Machine-learning estimates, not calculations

F-43m SiGe(110) on Immm Sr2PdO3(001); ML-predicted r2SCAN+rVV10; work of separation: 0.58 J m⁻²
HfMo2 (100) grown on Ti2AlC (0001); ML-predicted r2SCAN+rVV10; work of separation: 4.26 J m⁻²
HfMo2 (111) grown on BAs (110); ML-predicted r2SCAN+rVV10 (remark: this method failed a lab check: work of separation); work of separation: 3.64 J m⁻²
NiSi2 (111) grown on TlBr (100); ML-predicted r2SCAN+rVV10 (remark: this method failed a lab check: work of separation); work of separation: 0.37 J m⁻²
Sr (001) bonded to BaSO4 (100); ML-predicted r2SCAN+rVV10 (remark: this method failed a lab check: a work of adhesion's change between two substrates); work of separation: 0.9 J m⁻²
ZrSi2 (001) grown on hexagonal NbN (10-10); ML-predicted r2SCAN+rVV10; work of separation: 2.39 J m⁻²
Fd-3m LaRh2(111) on I4/mcm Hf2Ge(112); ML-predicted r2SCAN+rVV10; work of separation: 3.93 J m⁻²
NdCd (110) grown on Au (100); ML-predicted r2SCAN+rVV10; work of separation: 2.87 J m⁻²
Ta2N (10-10) grown on GeSe (100); ML-predicted r2SCAN+rVV10 (remark: this method failed a lab check: work of separation); work of separation: 2.32 J m⁻²
ZrRu (110) grown on LaZn5 (11-21); ML-predicted r2SCAN+rVV10; work of separation: 2.99 J m⁻²
Ta2Si (112) grown on hexagonal Co (0001); ML-predicted r2SCAN+rVV10; work of separation: 4.56 J m⁻²
LaLuO3 (100) grown on InP (110); ML-predicted r2SCAN+rVV10; work of separation: 1.38 J m⁻²
ZnGeN2 (100) grown on tetragonal HfO2 (101); ML-predicted r2SCAN+rVV10; work of separation: 1.87 J m⁻²
Cmcm ScSi(001) on P2/c GdTaO4(010); ML-predicted r2SCAN+rVV10 (remark: this method failed a lab check: work of separation); work of separation: 1.28 J m⁻²
Fd-3m SrPd2(110) on P213 PtAl(110); ML-predicted r2SCAN+rVV10; work of separation: 2.78 J m⁻²
SmRh (110) grown on LaBi (100); ML-predicted r2SCAN+rVV10; work of separation: 1.54 J m⁻²